Surrogate-model predictions

With estimated r2SCAN+rVV10, we obtain for hexagonal LaGa2(0001) grown on B2 NdZn(100) a work of separation of 2.47 J/m². Calculations on cubic SrS(100) grown on stannite-type Cu2CdGeTe4(001) with estimated r2SCAN+rVV10 yield a work of separation of 0.64 J/m². Calculations on a CoAl(110)/B-terminated ScB2(11−21) stack with estimated r2SCAN+rVV10 (remark: this method has passed no lab check, and failed one on pairs that react) yield a work of separation of 4.1 J/m². Calculations on an Al(111)/WSi2(110) stack with estimated r2SCAN+rVV10 (remark: this method has passed no lab check, and failed one on pairs that react) yield a work of separation of 2.84 J/m². With estimated r2SCAN+rVV10, we obtain for orthorhombic PtF4(100) grown on cubic MgAl2O4(111) a work of separation of 2.3 J/m². With estimated r2SCAN+rVV10, we obtain for trirutile MgSb2O6(100) grown on matlockite-type BaHBr(001) a work of separation of 0.72 J/m². With estimated r2SCAN+rVV10, we obtain for fluorite-type DyH2(110) grown on face-centered cubic Au(111) a work of separation of 2.18 J/m². With estimated r2SCAN+rVV10, we obtain for monoclinic Ta2Te3(20-1) grown on cubic LaH2(111) a work of separation of 1.13 J/m². Calculations on Cu3Au-type VIr3(100) grown on tetragonal BaNb7O9(001) with estimated r2SCAN+rVV10 yield a work of separation of 2.07 J/m². Calculations on Pm-3m KTaO3(110) on I4/mmm Sr2TiO4(001) with estimated r2SCAN+rVV10 yield a work of separation of 0.74 J/m². With estimated r2SCAN+rVV10, we obtain for tetragonal SrGa4(112) grown on CsCl-type TiTc(100) a work of separation of 3.48 J/m². Calculations on orthorhombic ZrGe2(010) grown on face-centered cubic Rh(110) with estimated r2SCAN+rVV10 yield a work of separation of 4.81 J/m². Calculations on P31c Si3N4(10-10) on Pnma CaSnO3(100) with estimated r2SCAN+rVV10 yield a work of separation of 4.09 J/m². With estimated r2SCAN+rVV10, we obtain for P-3m1 La2O2S(0001) on Fm-3m NiO(100) a work of separation of 0.85 J/m². With estimated r2SCAN+rVV10, we obtain for orthorhombic HfSi(210) grown on tetragonal Pd4Se(001) a work of separation of 4.2 J/m². Calculations on I4/mmm WSi2(001) on Fd-3m HfMo2(110) with estimated r2SCAN+rVV10 yield a work of separation of 4.92 J/m². Calculations on cubic AgCl(110) grown on tetragonal Cu2ZnGeS4(001) with estimated r2SCAN+rVV10 yield a work of separation of 0.67 J/m². Calculations on cubic ScPt(111) grown on cubic CaO(100) with estimated r2SCAN+rVV10 (remark: this method failed a lab check: work of separation) yield a work of separation of 1.12 J/m². With estimated r2SCAN+rVV10, we obtain for tetragonal NbRu(111) grown on tetragonal GeO2(101) (remark: this method failed a lab check: work of separation) a work of separation of 3.2 J/m². With estimated r2SCAN+rVV10, we obtain for P-6m2 MoC(10-10) on Pm-3n Nb3Pt(110) a work of separation of 5.57 J/m². Calculations on tetragonal Ba2SnO4(001) grown on trigonal BaZnO2(01-12) with estimated r2SCAN+rVV10 yield a work of separation of 0.79 J/m². Calculations on I4/m Zr5Te4(100) on F-43m GaP(110) with estimated r2SCAN+rVV10 (remark: this method failed a lab check: work of separation) yield a work of separation of 0.97 J/m². Calculations on tetragonal CuGaSe2(110) grown on cubic YNiBi(110) with estimated r2SCAN+rVV10 yield a work of separation of 1.33 J/m². With estimated r2SCAN+rVV10, we obtain for cubic KCl(100) grown on orthorhombic AlO2H(100) a work of separation of 0.41 J/m². Calculations on tetragonal Ni3P(110) grown on monoclinic Ni3Sn4(100) with estimated r2SCAN+rVV10 yield a work of separation of 2.82 J/m². With estimated r2SCAN+rVV10, we obtain for cubic Ir3Ge7(110) grown on orthorhombic Cr3C2(101) a work of separation of 3.2 J/m². With estimated r2SCAN+rVV10, we obtain for cubic Mo3Si(111) grown on hexagonal YSF(0001) (remark: this method failed a lab check: work of separation) a work of separation of 1.46 J/m². Calculations on cubic ScPt3(110) grown on orthorhombic Nb2B3(010) with estimated r2SCAN+rVV10 yield a work of separation of 4.73 J/m². Calculations on Pnma NiSi(111) on Pmn21 Cu2ZnSiS4(110) with estimated r2SCAN+rVV10 (remark: this method failed a lab check: work of separation) yield a work of separation of 1.14 J/m². Calculations on tetragonal LaOF(001) grown on cubic SrTiO3(110) with estimated r2SCAN+rVV10 yield a work of separation of 1.84 J/m². With estimated r2SCAN+rVV10, we obtain for tetragonal TaMoN(001) grown on chalcopyrite AgInTe2(001) (remark: this method failed a lab check: work of separation) a work of separation of 0.87 J/m². With estimated r2SCAN+rVV10, we obtain for a Rh(001)/VN(001) stack (remark: this method has passed no lab check, and failed one on pairs that react) a work of separation of 2.9 J/m².